Learned estimates of DFT results for real and hypothetical materials.

Q: What does an ML model of a dielectric-dependent hybrid with spin–orbit coupling give for KNbO3/BiAlO3 on KTaO3(001) (remark: this method failed a lab check)?
A: The hole barrier from the first layer into the second is -0.4 eV.

Q: What does an ML model of a dielectric-dependent hybrid with spin–orbit coupling give for NaNb0.75Sb0.25O3/KNbO3 on Y0.5Bi0.5ScO3(001) (remark: this method failed a lab check)?
A: The hole barrier from the first layer into the second is -0.2 eV.

Q: What does an ML model of a dielectric-dependent hybrid with spin–orbit coupling give for AgSbO3/BaSnO3, pseudomorphic on AgSbO3(001) (remark: this method failed a lab check)?
A: The hole barrier from the first layer into the second is 1.2 eV.

Task: estimate the ML model of a dielectric-dependent hybrid with spin–orbit coupling result for β-Al1.25In0.25Ga0.5O3/β-Al1.5In0.5O3, pseudomorphic on β-In0.25Ga1.75O3(010) (remark: this method failed a lab check).
Answer: hole barrier from the first layer into the second 0.1 eV

Q: What does an ML model of a dielectric-dependent hybrid with spin–orbit coupling give for SrHf0.5Sn0.5O3/BaHf0.75Sn0.25O3, pseudomorphic on Ca0.5Pb0.5HfO3(001) (remark: this method failed a lab check)?
A: The hole barrier from the first layer into the second is -0.1 eV.

Task: estimate the ML model of a dielectric-dependent hybrid with spin–orbit coupling result for NaNbO3/PbSnO3, pseudomorphic on Ba0.5Pb0.5Hf0.25Sn0.75O3(001) (remark: this method failed a lab check).
Answer: hole barrier from the first layer into the second -0.2 eV

Q: What does an ML model of a dielectric-dependent hybrid with spin–orbit coupling give for PbTi0.25Ge0.75O3/Ca0.5Pb0.5SnO3 on LSAT(001) (remark: this method failed a lab check)?
A: The hole barrier from the first layer into the second is 0.0 eV.

Task: estimate the ML model of a dielectric-dependent hybrid with spin–orbit coupling result for Y0.5Bi0.5ScO3/KNbO3, pseudomorphic on Ba0.5Sr0.5HfO3(001) (remark: this method failed a lab check).
Answer: hole barrier from the first layer into the second 0.3 eV

Task: estimate the ML model of a dielectric-dependent hybrid with spin–orbit coupling result for Ca0.5Pb0.5GeO3/KTa0.25Nb0.75O3, pseudomorphic on NaNbO3(001) (remark: this method failed a lab check).
Answer: hole barrier from the first layer into the second 1.1 eV

Task: estimate the ML model of a dielectric-dependent hybrid with spin–orbit coupling result for β-Al0.5In0.25Ga1.25O3/β-AlScO3, pseudomorphic on β-Ga2O3(−201) (remark: this method failed a lab check).
Answer: hole barrier from the first layer into the second 0.3 eV

Task: estimate the ML model of a dielectric-dependent hybrid with spin–orbit coupling result for Ca0.5Pb0.5Hf0.25Sn0.75O3/NaSbO3, pseudomorphic on NdScO3(001) (remark: this method failed a lab check).
Answer: hole barrier from the first layer into the second 1.3 eV

Q: What does an ML model of a dielectric-dependent hybrid with spin–orbit coupling give for β-Al0.25In0.25Ga1.5O3/β-Al0.75Ga1.25O3, pseudomorphic on β-Al0.75Ga1.25O3(−201) (remark: this method failed a lab check)?
A: The hole barrier from the first layer into the second is 0.3 eV.